Estimated by a model fitted to DFT

{"compound": "SiC", "space_group": "P63mc", "system": "Mo(i) in charge state +2, 4H", "method": "ML-predicted r2SCAN", "activation energy for migration [eV]": 2.98}
{"compound": "bixbyite In2O3", "space_group": "Ia-3", "system": "C on the O sublattice as a nearest neighbour of one Fe atom in an interstitial position", "method": "ML-estimated HSE06", "binding energy for C_O(+2) + Fe_i(0) + e⁻ → C_O–Fe_i(+1) [eV]": 0.91}
{"compound": "alpha-quartz SiO2", "system": "Mg_Si substitution beside Li at a Si site", "method": "surrogate HSE06", "binding energy (positive if they attract) (Li_Si(+1) + Mg_Si(0) → Li_Si–Mg_Si(+1)) [eV]": 3.84}
{"compound": "wurtzite GaN", "system": "Mn on Ga's site next to interstitial Na", "method": "ML-estimated HSE06", "remark": "shallow levels aren't counted", "energy of the +1/0 transition above the valence band top [eV]": 1.14}
{"compound": "silicon", "system": "1NN complex of the W_Si substitutional defect with an empty Si lattice site", "method": "ML-predicted HSE06", "binding energy (positive if they attract) (W_Si(0) + v_Si(-2) → W_Si–v_Si(-2)) [eV]": 2.68}
{"compound": "wurtzite AlN", "system": "C_Al-Ti_Al pair", "method": "ML-estimated HSE06", "remark": "shallow levels aren't counted", "ε(-3/-4) measured down from the conduction band edge [eV]": 0.25}
{"compound": "hexagonal La2O3", "space_group": "P-3m1", "system": "Ca_La-Si_La pair", "method": "ML-predicted HSE06", "remark": "shallow levels aren't counted", "E_C − ε(0/-2) [eV]": 0.55}
{"compound": "monoclinic HfO2", "space_group": "P21/c", "system": "Fe_Hf-Re_Hf complex", "method": "ML-estimated HSE06", "remark": "shallow levels aren't counted", "CBM-referenced depth of ε(-3/-4) [eV]": 0.1}
{"compound": "HfZrO4", "space_group": "Pc", "system": "Ti at a site normally held by Hf and the B_Hf substitutional defect on neighbouring sites, an ordered alloy", "method": "estimated HSE06", "remark": "shallow levels aren't counted", "location of ε(+1/0) above the valence band edge [eV]": 0.82}
{"compound": "ZrO2", "space_group": "P42/nmc", "system": "In migration by the vacancy mechanism, tetragonal, on Zr's site, paired with a vacancy of Zr, charge -5", "method": "estimated HSE06", "migration barrier [eV]": 2.81}
{"compound": "wurtzite ZnO", "system": "B_Zn substitution paired with Sn in place of one Zn atom", "method": "estimated HSE06", "remark": "shallow levels aren't counted", "+3/+1 thermodynamic level below the CBM [eV]": 0.63}
{"compound": "C", "space_group": "Fd-3m", "system": "Fe_i-H_i complex", "method": "ML-predicted HSE06", "remark": "shallow levels aren't counted", "ε(+1/0) above the valence band maximum [eV]": 2.99}